Rough figures, taken from calculations and perturbed at random.

Using approximate HSE06, we find that the metastable transition level ε(0/1+) measured down from the CBM for Sr on Hf's site next to interstitial H in monoclinic HfO2 (P21/c) (remark: the host may rearrange around Sr_Hf–H_i(+1)) is 4.68 eV.
Based on approximate r²SCAN, the E_m (3D, upper bound) for F migration by the vacancy mechanism in TaN (P-6m2, WC-type, on N's site, paired with a vacancy of N) is estimated at about 5.50 eV.
Estimated transition level ε(1-/0) measured from the VBM for Y at the Hf position in monoclinic HfZrO4 (hafnium zirconate) (Pc, an ordered alloy) (approximate r²SCAN): -0.3 eV.
Approximate r2SCAN with HSE06 band edges | the interface between Sr and 6H-SiC (0001) (remark: this method failed its lab check) | p-type barrier height | 1.6 eV
What does approximate r2SCAN with HSE06 band edges give for the p-type barrier height of the interface between IrSi and Si (001), with F segregation (remark: this method failed its lab check)? about 0.66 eV.
The approximate HSE06 number for the transition level ε(0/1+) measured down from the CBM of a complex of C at the O position and interstitial F in m-hafnium(IV) oxide (remark: C_O–F_i(+1) can rearrange into a lower defect; C_O–F_i can rearrange into a lower defect) is about 3.1 eV.
Going by approximate r²SCAN, the transition level ε(1-/0) measured from the VBM for C on O's site next to Y on Al's site in α-Al2O3 (R-3c) should be about 3.1 eV.
As for O as an interstitial at the interface of Ge on Si(110) (1.59×10¹⁴ per cm²), the partition energy ΔE_part (in Ge relative to in Si) with approximate HSE06 comes out at about 1.60 eV.
